Learned estimates of DFT results for materials that may not exist (not calculations):

With ML-r2SCAN+rVV10 with HSE06 band edges, we obtain for K(110) on a PbWO₄(101) (scheelite structure) substrate an n-SBH of 0.59 eV.
Calculations on Bi(0001) on a LaScO₃(100) (orthorhombic perovskite structure) substrate with ML-r2SCAN+rVV10 with HSE06 band edges yield an n-SBH of 2.97 eV.
With ML-r2SCAN+rVV10 with HSE06 band edges, we obtain for Cr(110) on a SnO₂(101) (rutile structure) substrate an n-SBH of -0.37 eV.
Calculations on Ag(111) on a BaF₂(111) (fluorite structure) substrate with ML-r2SCAN+rVV10 with HSE06 band edges yield an n-SBH of 3.62 eV.
With ML-r2SCAN+rVV10 with HSE06 band edges, we obtain for Ir(001) on Si2N2O(110) (sinoite structure) an n-SBH of 4.44 eV.
With ML-r2SCAN+rVV10 with HSE06 band edges, we obtain for Pt₃Sn(111) on a NaTaO₃(120) (orthorhombic perovskite structure) substrate an n-SBH of 0.64 eV.
Calculations on Bi(0001) on a ZrO₂(210) (polar orthorhombic hafnia structure) substrate with ML-r2SCAN+rVV10 with HSE06 band edges yield an n-SBH of 2.22 eV.
With ML-r2SCAN+rVV10 with HSE06 band edges, we obtain for Nb(110) on a CaMoO₄(001) (scheelite structure) substrate an n-SBH of 0.56 eV.
With ML-r2SCAN+rVV10 with HSE06 band edges, we obtain for Re(0001) on Si2N2O(010) (sinoite structure) an n-SBH of 4.10 eV.
Calculations on Ta(110) on CeO2(111) (fluorite structure) with ML-r2SCAN+rVV10 with HSE06 band edges yield an n-SBH of 0.65 eV.
With ML-r2SCAN+rVV10 with HSE06 band edges, we obtain for Cu(111) on a LaPO₄(010) (monazite structure) substrate an n-SBH of 3.62 eV.
With ML-r2SCAN+rVV10 with HSE06 band edges, we obtain for Au(111) on Li2O(110) (antifluorite structure) an n-SBH of 4.33 eV.
With ML-r2SCAN+rVV10 with HSE06 band edges, we obtain for Re(0001) on a HfGeO₄(112) (scheelite structure) substrate an n-SBH of 2.69 eV.
With ML-r2SCAN+rVV10 with HSE06 band edges, we obtain for Rh(111) on a CaTiO₃(100) (orthorhombic perovskite structure) substrate an n-SBH of 0.44 eV.
With ML-r2SCAN+rVV10 with HSE06 band edges, we obtain for V(110) on a SiO₂(100) (rutile structure) substrate an n-SBH of 3.04 eV.
With ML-r2SCAN+rVV10 with HSE06 band edges, we obtain for Fe(110) on SnO2(101) (rutile structure) an n-SBH of -0.20 eV.
With ML-r2SCAN+rVV10 with HSE06 band edges, we obtain for CuPd(110) on an YAlO₃(100) (orthorhombic perovskite structure) substrate an n-SBH of 3.72 eV.
With ML-r2SCAN+rVV10 with HSE06 band edges, we obtain for Al₃Sc(111) on a Ta₂O₅(111) (B-type pentoxide structure) substrate an n-SBH of 0.61 eV.
With ML-r2SCAN+rVV10 with HSE06 band edges, we obtain for Al(001) on a SrHfO₃(001) (orthorhombic perovskite structure) substrate an n-SBH of 1.30 eV.
Calculations on Mg(0001) on a SrO(001) (rock salt structure) substrate with ML-r2SCAN+rVV10 with HSE06 band edges yield an n-SBH of 1.41 eV.
Calculations on Pt₃Sn(111) on a TiO2-ended BaTiO₃(001) (cubic perovskite structure) substrate with ML-r2SCAN+rVV10 with HSE06 band edges yield an n-SBH of 0.40 eV.
Calculations on Ag(001) on a TeO₂(100) (paratellurite structure) substrate with ML-r2SCAN+rVV10 with HSE06 band edges yield an n-SBH of 1.46 eV.
Calculations on Sb(0001) on a LiYF₄(101) (scheelite structure) substrate with ML-r2SCAN+rVV10 with HSE06 band edges yield an n-SBH of 4.47 eV.
Calculations on TiN(001) on ZrSiO4(101) (zircon structure) with ML-r2SCAN+rVV10 with HSE06 band edges yield an n-SBH of 2.11 eV.